Values estimated by a neural network for materials that may not exist (not first-principles results).

La (111)–CuAlO2 (01−12) interface / ML-r2SCAN+rVV10 with HSE06 band edges / electron barrier: 1.31 eV
Pt3Sn (111)–BeAl2O4 (100) interface / ML-r2SCAN+rVV10 with HSE06 band edges / electron barrier: 5.57 eV
Au (111)–CaWO4 (001) interface / ML-r2SCAN+rVV10 with HSE06 band edges / electron barrier: 1.86 eV
Pd (001)–ZnWO4 (010) interface / ML-r2SCAN+rVV10 with HSE06 band edges / electron barrier: 1.04 eV